According to an ML model of a learned potential, amorphous Si0.17Te0.83 has a mass per unit volume of 5.03 g/cc. According to an ML model of a learned potential, amorphous S85Y15 oxynitride with 38% N has a mass per unit volume of 3.46 g/cc. At the ML model of a learned potential level, amorphous LaSiYOxNy (La:Si:Y = 50:46:4, O:N = 72:28) shows a mass per unit volume of 4.93 g/cc. According to an ML model of a learned potential, amorphous Al0.75Si0.17Ti0.08O1.625 has a mass per unit volume of 2.86 g/cc. At the ML model of a learned potential level, amorphous SiTiOxNy (Si:Ti = 63:37, O:N = 82:18) shows a mass per unit volume of 2.91 g/cc. At the ML model of a learned potential level, amorphous SiTiYOxNy (Si:Ti:Y = 76:13:11, O:N = 69:31) shows a mass per unit volume of 2.99 g/cc. At the ML model of a learned potential level, amorphous Si0.54Mg0.46O1.54 shows a mass per unit volume of 2.56 g/cc. At the ML model of a learned potential level, amorphous Ga0.15Si0.08Sb0.06Se0.12S0.59 shows a mass per unit volume of 2.99 g/cc. At the ML model of a learned potential level, amorphous Ga0.11Sn0.07Se0.34S0.48 shows a mass per unit volume of 3.40 g/cc. At the ML model of a learned potential level, amorphous Ta0.47La0.28Si0.25O2.095 shows a mass per unit volume of 5.98 g/cc. According to an ML model of a learned potential, amorphous Ga0.28Ge0.35As0.21Se0.03S0.13 has a mass per unit volume of 4.62 g/cc. At the ML model of a learned potential level, amorphous AlSiOxNy (Al:Si = 63:37, O:N = 91:9) shows a mass per unit volume of 2.71 g/cc. At the ML model of a learned potential level, amorphous SiMgLaOxNy (Si:Mg:La = 43:34:23, O:N = 78:22) shows a mass per unit volume of 3.90 g/cc. At the ML model of a learned potential level, amorphous MgAlOxNy (Mg:Al = 57:43, O:N = 63:37) shows a mass per unit volume of 2.91 g/cc. At the ML model of a learned potential level, amorphous Si57Dy43 oxide shows a mass per unit volume of 4.06 g/cc. According to an ML model of a learned potential, amorphous Al74Mn15Sc11 oxide has a mass per unit volume of 3.25 g/cc. At the ML model of a learned potential level, amorphous Ga0.12Si0.13Sb0.17Te0.36S0.22 shows a mass per unit volume of 4.42 g/cc. At the ML model of a learned potential level, amorphous SiTiYAlOxNy (Si:Ti:Y:Al = 74:10:9:7, O:N = 95:5) shows a mass per unit volume of 2.59 g/cc. At the ML model of a learned potential level, amorphous As0.21Te0.09S0.7 shows a mass per unit volume of 2.96 g/cc. According to an ML model of a learned potential, amorphous Si0.66Ti0.26Ta0.08O2.04 has a mass per unit volume of 2.89 g/cc. According to an ML model of a learned potential, amorphous Ge0.26Si0.09Sb0.65 has a mass per unit volume of 5.40 g/cc. According to an ML model of a learned potential, amorphous Al57Si40Ti3 oxynitride with 32% N has a mass per unit volume of 2.84 g/cc. At the ML model of a learned potential level, amorphous SiLaScOxNy (Si:La:Sc = 80:15:5, O:N = 63:37) shows a mass per unit volume of 3.37 g/cc. According to an ML model of a learned potential, amorphous Si0.63Ta0.37O2.185 has a mass per unit volume of 3.95 g/cc.